Note: every value here is a machine-learned estimate of the named method's result; none was calculated or measured. Some random noise has been added.

The interstitial trapping energy for the complex formed when the Li_i defect joins a vacancy decorated with two Ge on adjacent substitutional sites in diamond cubic Si (Fd-3m) (remark: all defects neutral), according to surrogate DFT-HSE06, is 1.69 eV.
The relaxed work of separation (cost per unit area of detaching the film, with the impurity on the more favourable face) for Sb(0001) on CuAl2-type W2B(101) with 3.9e14 atoms/cm² of zirconium trapped beneath the film (remark: not checked against measurements), according to surrogate DFT-r2SCAN, is 2.5 J/m^2.
Property: segregation energy (negative when the best interface site is more stable than a site inside the semiconductor); system: selenium substituting for Si at the interface between Mg (hcp) and Si(111) (remark: an idealized interface); surrogate DFT-r2SCAN value: -3.06 eV.
We report the surrogate DFT-r2SCAN interfacial work of separation for Cu(001) in contact with ζ-Fe2N-type Mo2C(111) across an interface containing hydrogen impurities at 6.1e14 cm⁻² (remark: not checked against measurements) as 2.2 J/m^2.
Surrogate DFT-HSE06 puts the binding energy (positive if they attract) (between neutral defects) for Be_In–V_O in cubic In₂O₃ at 3.0 eV.
Result for Nb on Si's site next to Ti on Si's site in diamond cubic Si (Fd-3m), surrogate DFT-HSE06 level, Eb (neutral defects, > 0 is attractive): about 2.6 eV.
Surrogate DFT-r2SCAN puts the interfacial segregation energy for sulfur at a site normally held by Si located at the Si(110)/Pt boundary (remark: an idealized interface) at -2.3 eV.
Entry for the W(110)/fluorite-type CaF2(111) boundary decorated with 2.6 atoms/nm² of chlorine (remark: not checked against measurements): surrogate DFT-r2SCAN relaxed separation energy per unit area = about 0.08 J/m^2.
In the surrogate DFT-HSE06 description of a substitutional vanadium impurity at the silicon site next to a substitutional iron impurity at the silicon site in zinc-blende SiGe (F-43m, No. 216, an ordered alloy), the pair binding energy for neutral defects (isolated defects minus complex) is 1.4 eV.
With the surrogate DFT-r2SCAN functional, the segregation energy (dopant energy at the best interface site minus that inside the semiconductor) for one zinc atom in place of a host Si atom at the interface that Si(001) forms with TiPt3 (relaxed from COD 1539263) (remark: an idealized interface) works out to -1.40 eV.
The value we adopt for the surrogate DFT-HSE06 pair binding energy for neutral defects (positive if bound) of the Mn-Ru pair (Mn_Si–Ruᵢ) in Si is 1.8 eV.
